A fitted model's guesses for real and hypothetical materials.

With ML-HSE, we obtain for the (001) surface of CaTi2O5 (Pnma) (from the bulk band edges) an E_vac − E_VBM of 7.6 eV.
With ML-r²SCAN, we obtain for the (20-21) facet of K2MnH9 (P-62m, hexagonal) (from the bulk band edges) an E_vac − E_VBM of 6.0 eV.
Calculations on the (010) facet of trisodium phosphate (Na3PO4) (Pmn2_1, orthorhombic) (from the bulk band edges) with ML-r²SCAN yield an E_vac − E_VBM of 5.0 eV.
With ML-HSE, we obtain for the (0001) surface of InSiTe (R-3m) (from the bulk band edges) an E_vac − E_VBM of 5.1 eV.
With ML-HSE, we obtain for the (001) facet of Ba3ZnO4 (Pmc2_1, orthorhombic) (from the bulk band edges) an E_vac − E_VBM of 3.6 eV.
With ML-r²SCAN, we obtain for the (10-1) facet of ScAl3O6 (P2_1/c, monoclinic) (from the bulk band edges) an E_vac − E_VBM of 7.4 eV.
Calculations on the (110) surface of CsErW2O8 (C2/c) (from the bulk band edges) with ML-HSE (remark: 4f levels left out) yield an E_vac − E_VBM of 7.7 eV.
With ML-r²SCAN, we obtain for the (101) facet of RbSrB3O6 (C222_1, orthorhombic) (from the bulk band edges) an E_vac − E_VBM of 6.1 eV.
Calculations on the (100) facet of Zn2BiO2N (Cmc2_1, orthorhombic) (from the bulk band edges) with ML-r²SCAN yield an E_vac − E_VBM of 5.3 eV.
Calculations on the (11-1) facet of thorium pyrophosphate (ThP2O7) (P1, triclinic) (from the bulk band edges) with ML-HSE yield an E_vac − E_VBM of 9.5 eV.
With ML-r2SCAN+rVV10, we obtain for the (10-14) surface of Rb3TlAt4 (R-3m) (from the bulk band edges) an E_vac − E_VBM of 5.1 eV.
Calculations on the (100) surface of BaSrMgSbP (Cmc21) (from the bulk band edges) with ML-HSE yield an E_vac − E_VBM of 3.8 eV.
With ML-HSE, we obtain for the (001) surface of LiPTeO5 (P-1) (from the bulk band edges) an E_vac − E_VBM of 7.5 eV.
With ML-r2SCAN+rVV10, we obtain for the (010) facet of SiBAsO6 (P1, triclinic) (from the bulk band edges) an E_vac − E_VBM of 9.6 eV.
Calculations on the (116) surface of LiIn2SbTe2 (I-4m2) (from the bulk band edges) with ML-HSE yield an E_vac − E_VBM of 5.4 eV.
With ML-HSE, we obtain for the (010) facet of BaMg2Se2S (Immm, orthorhombic) (from the bulk band edges) an E_vac − E_VBM of 5.5 eV.
Calculations on the (011) facet of Si24O47 (P2, monoclinic) (from the bulk band edges) with ML-HSE yield an E_vac − E_VBM of 8.2 eV.
Calculations on the (100) surface of YAgW2O8 (C2/m) (from the bulk band edges) with ML-r²SCAN yield an E_vac − E_VBM of 6.3 eV.
Calculations on the (10-1) facet of BaCuAs2O7 (P-1, triclinic) (from the bulk band edges) with ML-r²SCAN yield an E_vac − E_VBM of 6.5 eV.
With ML-HSE, we obtain for the (112) facet of ordered Cd0.5Zn0.5Te (P-4m2, tetragonal) (from the bulk band edges) an E_vac − E_VBM of 5.6 eV.
With ML-r²SCAN, we obtain for the (010) facet of BaSnTiO5 (C2/c, monoclinic) (from the bulk band edges) an E_vac − E_VBM of 6.6 eV.
With ML-r2SCAN+rVV10, we obtain for the (10-17) facet of Ba4MgSe5 (R-3m, rhombohedral) (from the bulk band edges) an E_vac − E_VBM of 4.5 eV.
With ML-HSE, we obtain for the (100) surface of YSb3Se6 (P21/m) (from the bulk band edges) an E_vac − E_VBM of 5.0 eV.
With ML-HSE, we obtain for the (010) facet of Rh2O3(II)-type gallium oxide (from the bulk band edges) an E_vac − E_VBM of 8.6 eV.
Calculations on the (110) facet of La3Al5S12 (Ia-3d, cubic) (from the bulk band edges) with ML-HSE yield an E_vac − E_VBM of 7.1 eV.
Calculations on the (112) facet of K3OsNb2O9 (P4/mmm, tetragonal) (from the bulk band edges) with ML-r²SCAN yield an E_vac − E_VBM of 5.1 eV.
With ML-r²SCAN, we obtain for the (010) facet of ZnInAlO4 (Cmcm, orthorhombic) (from the bulk band edges) an E_vac − E_VBM of 8.0 eV.
Calculations on the (001) facet of strontium orthosilicate (Sr2SiO4) (P4_2/ncm, tetragonal) (from the bulk band edges) with ML-HSE yield an E_vac − E_VBM of 4.4 eV.
Calculations on the (041) surface of Ho3CoO6 (Cmc21) (from the bulk band edges) with ML-HSE (remark: 4f levels left out) yield an E_vac − E_VBM of 6.3 eV.
With ML-r²SCAN, we obtain for the (211) surface of MgAl2Si6O16 (P1) (from the bulk band edges) an E_vac − E_VBM of 8.2 eV.
Calculations on the (101) facet of Pd2GeO6 (F222, orthorhombic) (from the bulk band edges) with ML-HSE yield an E_vac − E_VBM of 8.4 eV.
With ML-r²SCAN, we obtain for the (110) facet of Ba2OS (I-42d, tetragonal) (from the bulk band edges) an E_vac − E_VBM of 3.8 eV.